These calculated values have been blurred a little, so none is exact

With approximate HSE06, we obtain for a Li_Zn-H_i pair in zinc oxide (ZnO) (remark: Li_Zn probably holds its hole too weakly here) an E_b (Fermi energy at the conduction band edge, positive if bound) of 1.1 eV. Calculations on a S_P-Te_P pair in gallium phosphide (GaP) with approximate HSE06 yield an E_b (S_P⁺ + Te_P⁺ -> (S_P–Te_P)²⁺, positive if bound) of -0.05 eV. Calculations on a N_O-H_i pair in monoclinic HfO2 (P21/c) with approximate HSE06 yield an E_b (neutral defects, positive if bound) of 4.46 eV. With approximate HSE06, we obtain for F on O's site next to Sc on Hf's site in HfZrO4 (Pc) (an ordered alloy) an E_b (neutral defects, positive if bound) of 5.19 eV. Calculations on a B_Si-C_O pair in alpha-quartz O2Si with approximate HSE06 yield an E_b (B_Si⁻ + C_O²⁺ -> (B_Si–C_O)⁺, positive if bound) of 5.41 eV. Calculations on a Zn_Ga-Zn_Ga pair in monoclinic indium gallium zinc oxide (InGaZnO4) (P2/m) (ordered alloy structure) with approximate HSE06 yield an E_b (Zn_Ga⁰ + Zn_Ga⁰ -> (Zn_Ga–Zn_Ga)⁰, positive if bound) of 0.36 eV. With approximate HSE06, we obtain for a Ge_Si-V_Si pair in 4H-CSi (P63mc) (remark: Ge_Si–v_Si can rearrange into a lower defect; v_Si(-4) may not be converged; v_Si can rearrange into a lower defect) an E_b (Fermi energy at the conduction band edge, positive if bound) of -0.24 eV. Calculations on a Zn_Si-H_i pair in Si with approximate HSE06 yield an E_b (neutral defects, positive if bound) of 2.53 eV. With approximate HSE06, we obtain for a C_O-Hf_Al pair in α-Al2O3 (R-3c) (remark: C_O–Hf_Al(+5) may not be converged; the host may rearrange around C_O–Hf_Al(+5); C_O(+4) may not be converged) an E_b (C_O⁴⁺ + Hf_Al⁺ -> (C_O–Hf_Al)⁵⁺, positive if bound) of -1.58 eV. Calculations on a Ge_Al-Mg_Al pair in aluminum nitride (AlN) with approximate HSE06 yield an E_b (Ge_Al⁺ + Mg_Al⁻ -> (Ge_Al–Mg_Al)⁰, positive if bound) of 0.38 eV. With approximate HSE06, we obtain for an O_As-Te_As pair in gallium arsenide (GaAs) an E_b (Fermi energy at the valence band edge, positive if bound) of -0.25 eV. Calculations on a F_O-N_O pair in C-type O3Sc2 with approximate HSE06 yield an E_b (F_O⁻ + N_O⁻ -> (F_O–N_O)²⁻, positive if bound) of 0.12 eV. With approximate HSE06, we obtain for B on N's site next to Be on B's site in h-BN (P63/mmc) (remark: B_N–Be_B(+1) may not be converged; B_N(+1) may not be converged) an E_b (B_N⁺ + Be_B⁰ -> (B_N–Be_B)⁺, positive if bound) of 2.87 eV. With approximate HSE06, we obtain for Ge on Zr's site next to Ge on Zr's site in monoclinic ZrO2 (P21/c) an E_b (Ge_Zr⁰ + Ge_Zr⁺ -> (Ge_Zr–Ge_Zr)⁺, positive if bound) of 0.99 eV. With approximate HSE06, we obtain for a vacancy of Be next to interstitial H in wurtzite BeO (P63mc) an E_b (Fermi energy at the conduction band edge, positive if bound) of -0.67 eV. With approximate HSE06, we obtain for a Re_W-V_Se pair in 2H-Se2W (P63/mmc) (remark: the donor level of Re_W is probably too deep) an E_b (neutral defects, positive if bound) of 0.77 eV. With approximate HSE06, we obtain for B on C's site next to Mg on C's site in C (Fd-3m) an E_b (B_C⁻ + Mg_C⁰ -> (B_C–Mg_C)⁻, positive if bound) of 0.84 eV. With approximate HSE06, we obtain for an In_Zn-H_i pair in zinc selenide (ZnSe) an E_b (neutral defects, positive if bound) of 2.02 eV.